A machine-learned model estimated all of the following values to approximate the stated functional; they are not calculations or measurements. Some random noise has been added.

Applied to a La–Sn defect pair (La_Ge–Sn_Ge) in zinc-blende SiGe (F-43m, ordered alloy phase), ML-estimated HSE06 gives the binding energy of the complex (neutral pair from neutral constituents, energy cost of separating the pair) as about 0.14 eV.
Within the ML-estimated HSE06 approximation, the binding energy (positive = bound) for neutral defects for the Cd_Si–Bi_Si pair in zinc blende SiGe (modeled as an ordered alloy) takes the value about 1.2 eV.
When one O atom in an interstitial position trapped by the vacancy-centred SeV cluster in diamond-cubic Ge (Fd-3m) (remark: all defects neutral) is treated with ML-estimated HSE06, the interstitial-to-cluster binding energy is 2.1 eV.
In this work, the association energy (positive if bound) for neutral defects for Li in an interstitial position complexed with an Al-on-Si substitution in zinc-blende Si0.5Ge0.5 (alloy with ordered site occupancy) at the ML-estimated HSE06 level is 1.6 eV.
